Source of all values: a machine-learned model estimating the named method's output, not calculations or measurements. Some random noise has been added.

Next is Zn on a host lattice site at an interface site in the TaB (relaxed from COD 2310099)/SiGe(110) stack (remark: an idealized interface), where surrogate r2SCAN puts the bulk-to-interface transfer energy (dopant energy at the best interface site minus that in the semiconductor) at -1.2 eV.
Q: What is the surrogate r2SCAN work of separation for Mo(110) on rock salt-type ZrN(110) with B at 0.42 monolayer coverage trapped beneath the film (remark: not checked against measurements)? A: 3.9 J/m².
The surrogate HSE06 pair binding energy (energy of the isolated neutral defects minus that of the neutral pair) for the Pd_i defect and a single F interstitial in adjacent positions in the SnO2 lattice is about 3.7 eV.
The surrogate r2SCAN prediction for the interface segregation energy (lowest-energy interface site minus semiconductor bulk site) of Sn substituting for Si at the interface between Ca2N and Si(111) (remark: an idealized interface) is -0.9 eV.
According to surrogate HSE06, the defect-pair binding energy for Bi substituting for Ge and N at a site normally held by Si side by side in SiGe (remark: all defects neutral) equals about 1.5 eV.
With surrogate r2SCAN+rVV10, the work of separation (relaxed separated slabs minus the joined interface, per unit area, with the impurity on its preferred side) for the Pt(001)/Fe2P-type Pd2Si(11-21) junction incorporating 3.8 B atoms per square nanometre (remark: this method has passed no lab check, and failed one on pairs that react) is 3.45 J/m².
The surrogate r2SCAN interface segregation energy (referenced to the dopant inside the semiconductor, negative if the best interface site attracts it) for a single Cr interstitial placed at the Sc5Si3-on-SiGe(001) interface (remark: an idealized interface) is -1.5 eV.
Checked the surrogate r2SCAN bulk-to-interface transfer energy (dopant energy at the best interface site minus that in the semiconductor) for a substitutional Al atom placed at the Hf2Au (relaxed from COD 1510176)-on-Ge(110) interface (remark: an idealized interface) and got -0.7 eV.
System: one Sc atom in an interstitial position at the buried interface of Y-covered Si(111) (remark: an idealized interface); functional: surrogate r2SCAN; segregation energy (negative when the best interface site is more stable than a site inside the semiconductor): -0.1 eV.
Within the surrogate HSE06 approximation, the neutral-pair binding energy for the Y-on-Si substitution paired with a substitutional Sc atom at nearest-neighbour distance in silicon takes the value about 3.2 eV.
Note on Ti-ended 211 MAX-type Ti2SC(0001) coated with Ag(111), with N at an areal density of 4.8 nm^-2 at the boundary (remark: not checked against measurements): relaxed work of separation (cost per unit area of detaching the film, with the impurity on the more favourable face) with surrogate r2SCAN is 1.5 J/m².
Property: binding energy (neutral pair relative to its separate neutral parts, positive if bound); system: a pair of adjacent defects in SiGe, ordered as zinc blende (the real alloy is random) comprising the Pt_i defect and Be substituting for Ge; surrogate HSE06 value: 1.8 eV.
With exchange and correlation described by surrogate r2SCAN, the segregation energy per atom (most stable interface position minus a position inside the semiconductor) for interstitial vanadium located at the Si(001)/amorphous Lu0.8Ti0.2O1.6 boundary (remark: an idealized interface; a learned potential made the glass) is -1.6 eV.
The table lists the surrogate r2SCAN film-substrate work of separation (including relaxation, with the impurity remaining on the surface where it is more stable) for an overlayer of Sn(100) on α-MoB-type MoB(110) with 1/2 ML of Cl at the buried interface (remark: not checked against measurements) as 0.6 J/m2.
The pair stabilization energy (energy saved by combining two neutral defects into a neutral complex) obtained with surrogate HSE06 for the 1NN complex of a single As atom replacing Mo with the Pd-on-Te substitution in monolayer MoTe2 is about 1.5 eV.
